Approximate values from a learned model for materials that may not exist

ML-r2SCAN+U+rVV10 run on Ni₃K₂F₈(010) surface (P2₁/c) finished: specific surface energy = 0.6 J m⁻²
ML-r2SCAN+U run on HfPt₂O₆(033̄2) surface (P321) finished: specific surface energy = 1.8 J m⁻²